Approximate values from a learned model (not simulated directly):

| compound | theory | electron barrier [eV] |
|---|---|---|
| Os(0001) on HfSiO4(101) (zircon structure) | ML-r²SCAN+rVV10 with HSE06 band edges | 3.99 |